C(0001) (graphite type) covered by AgMg(110)
functional: ML-r2SCAN+rVV10
remark: this method failed a lab check
work of interfacial separation per unit area: 0.35 J m⁻²

SrO (strontium oxide) (P6₃/mmc, No. 194), (112̄0) surface plane, from the bulk band edges
functional: ML-HSE
E_vac − E_VBM: 4.08 eV

P6/mmm TiB2(0001) on Cmcm TiSi2(001), fit 2
functional: ML-r2SCAN+rVV10
remark: this method failed a lab check
interface separation energy: 4.64 J m⁻²

Pt₂Ge deposited on diamond(111)
functional: ML-r2SCAN with HSE06 band edges
remark: this method failed a lab check
Φ_Bn: 4.35 eV

C-terminated antiperovskite-type Ti₃AlC(001) covered by Co(0001)
functional: ML-r2SCAN+rVV10
remark: this method failed a lab check
work of interfacial separation per unit area: 3.85 J m⁻²

Ir₄RbSb₁₂ (Im3̄, No. 204)
functional: ML-r²SCAN
enthalpy of formation: -0.37 eV per atom

C₁₀H₁₁CdNO₈ (P1̄, No. 2)
functional: ML-r2SCAN+rVV10
effective mass (holes): 8.4 m₀

AgAsF₇ (Cm, No. 8)
functional: ML-r²SCAN
electronic dielectric constant: 2.81

IrMg₃RhZn (I422, No. 97)
functional: ML-r²SCAN
estimated band gap E_g: 0.00 eV

BaSiTe₃ (Pm3̄m, No. 221)
functional: ML-r²SCAN
modulus of rigidity: 18.1 GPa

Pnnm FeSe2(010) on Cc BiScO3(010)
functional: ML-r2SCAN+rVV10
remark: this method failed a lab check
interface separation energy: 1.02 J m⁻²

MgWO4 (Cmcm)
functional: ML-r2SCAN+rVV10
enthalpy of formation: -2.60 eV per atom

Fe₃Al(110) (Fm3̄m)/ZrGeO₄(112) (I4₁/a)
functional: ML-r2SCAN+rVV10 with HSE06 band edges
remark: this method failed a lab check
Φ_Bn: 1.87 eV

InAs/AlAs₀.₄₃₇₅Sb₀.₅₆₂₅ interface, pseudomorphic on Hg₀.₆₈₇₅Mg₀.₃₁₂₅Se(001)
functional: ML-HSE06 + spin-orbit coupling
remark: this method failed a lab check
VBO (InAs relative to AlAs₀.₄₃₇₅Sb₀.₅₆₂₅): -0.05 eV

melt-quenched amorphous Sn₀.₃₂Te₀.₄₉Se₀.₁₉
functional: ML-r2SCAN+rVV10
remark: a learned potential made the glass
formation energy per atom: -0.10 eV per atom

GaSbSe (Pnma, No. 62), (010) surface plane
functional: ML-r2SCAN+rVV10
surface energy γ: 0.53 J m⁻²